Surrogate-model predictions

With surrogate HSE06 hybrid DFT, we obtain for Ag on Hf's site next to B on Hf's site in monoclinic HfO2 (P21/c) (remark: shallow levels aren't counted) a transition level above valence band (-3/-4) of 2.45 eV.
With ML-predicted HSE06 hybrid DFT, we obtain for the complex formed by a Li substitutional on C and a vanadium substitutional on Si in 4H-SiC (remark: shallow levels aren't counted) a transition level above valence band (-2/-3) of 2.99 eV.